# Values estimated by a neural network for known or invented materials (not first-principles results)

We ran ML-r2SCAN meta-GGA on an amorphous SiO<sub>2</sub>–HfO<sub>2</sub> dielectric stack incorporating a layer of V–Eu–O with cation fractions of 75% V and 25% Eu (remark: a learned potential made the glass; this method failed a lab check; the HfO2 is largely crystalline) and found that its threshold-voltage change (ΔV<sub>TH</sub>) is -0.255 V.
When monoclinic YNMO (P2<sub>1</sub>/c) (absolute temperature 300 K) is calculated with ML-r2SCAN+U, the isotopically pure κ<sub>ph</sub> is 7.5 W/m-K.
When Ba on Cs's site in CsEu(CO3)2 (C2/c) is calculated with ML-r2SCAN with HSE06 band edges (remark: further charges may be stable), the trap level E<sub>t</sub> − E<sub>v</sub> (0/-) is 3.13 eV.
When melt-quenched amorphous Si<sub>0.91</sub>Ti<sub>0.09</sub>O<sub>1.61</sub>N<sub>0.26</sub> is calculated with ML-r2SCAN meta-GGA (remark: a learned potential made the glass), the ΔE<sub>form</sub> is -2.61 eV per atom.
When tetragonal Zr<sub>2</sub>Ni<sub>9</sub>Zn (P4/mmm) is calculated with ML-r2SCAN meta-GGA, the free-carrier plasma frequency is 2.72 eV.
When melt-quenched amorphous Hf<sub>45</sub>S<sub>41</sub>Ge<sub>11</sub>In<sub>3</sub> is calculated with ML-r2SCAN+rVV10 (remark: a learned potential made the glass), the Young's modulus is 95 GPa.
We ran ML-r2SCAN meta-GGA on orthorhombic W<sub>2</sub>GaB<sub>2</sub> (Immm) and found that its free-carrier plasma frequency is 5.18 eV.
We ran ML-r2SCAN meta-GGA on a-Mo<sub>58</sub>Cu<sub>26</sub>Zr<sub>16</sub> (remark: a learned potential made the glass) and found that its density ρ is 9.01 g cm⁻³.
We ran ML-r2SCAN meta-GGA on orthorhombic Rb<sub>3</sub>CrO<sub>2</sub> (Pnma) and found that its modulus of rigidity is 7.5 GPa.
When the neutral O vacancy (V<sub>O</sub>) in triclinic Ti<sub>6</sub>O<sub>11</sub> (P-1) (oxygen-rich environment) is calculated with ML-r2SCAN+U, the ΔE<sub>f</sub> is 5.63 eV.
We ran ML-r2SCAN with hybrid band edges on amorphous Ge0.6Mg0.4O1.6 on GaN (remark: a learned potential made the glass; this method failed a lab check) and found that its conduction-band edge of the insulator above that of the semiconductor is 1.20 eV.
We ran ML-r2SCAN meta-GGA on the (001) surface of Ag2HgGeTeSe3 (Cm) and found that its γ<sub>surf</sub> is 0.22 J m-2.
When melt-quenched amorphous SiO<sub>2</sub>-GeO<sub>2</sub> (molar ratio 68:32) is calculated with ML-r2SCAN+rVV10 (remark: a learned potential made the glass), the per-atom formation energy is -2.57 eV per atom.
When tetragonal Nb<sub>2</sub>FePd (P4/mmm) is calculated with ML-r2SCAN meta-GGA, the free-carrier plasma frequency is 5.09 eV.
When AlSb/In0.25Al0.75As0.4375Sb0.5625 on In0.125Al0.875Sb(001) is calculated with ML-HSE06+SOC (remark: this method failed a lab check), the valence-band edge of the first layer above that of the second layer is 0.00 eV.
We ran ML-HSE06+SOC on GaSb/In<sub>0.75</sub>Ga<sub>0.25</sub>As<sub>0.6875</sub>P<sub>0.3125</sub> on a (110) Ge substrate (remark: this method failed a lab check) and found that its conduction-band edge of the second layer above that of the first layer is -0.24 eV.
When monoclinic TiNiP (C2/m) is calculated with ML-r2SCAN meta-GGA (remark: without LO-TO splitting), the top zone-centre optical mode is 406 1/cm.
We ran ML-r2SCAN meta-GGA on tetragonal LaNi<sub>2</sub>GeSb(110) (P4/nmm) and found that its E<sub>vac</sub> − E<sub>F</sub> is 3.82 eV.
We ran ML-HSE06 hybrid DFT on cubic zinc indium selenide(100) (Fd-3m) (from the bulk band edges) and found that its VBM depth below vacuum is 6.32 eV.
We ran ML-HSE06 hybrid DFT on monoclinic CaInFeCrO<sub>6</sub> (Pc) and found that its clamped-ion dielectric permittivity ε(∞) is 5.85.
When Ga<sub>2</sub>AsSb covered by a-Ho<sub>0.8</sub>Mg<sub>0.2</sub>O<sub>1.4</sub> is calculated with ML-r2SCAN with hybrid band edges (remark: a learned potential made the glass; this method failed a lab check; 4f levels left out), the conduction-band edge of the insulator above that of the semiconductor is 2.25 eV.
When monoclinic Co<sub>2</sub>CuPPdS<sub>5</sub> (P2<sub>1</sub>) is calculated with ML-DFT (PBEsol), the estimated energy gap is 0.00 eV.
When CoBPO4(OH)2 (P3121) is calculated with ML-HSE06 hybrid DFT, the estimated energy gap is 5.09 eV.
When SrF<sub>2</sub> (111) (Fm-3m) covered by Mo<sub>3</sub>Ga (110) (Pm-3n) is calculated with ML-r2SCAN+rVV10 with HSE06 band edges (remark: this method failed a lab check), the n-SBH is 2.27 eV.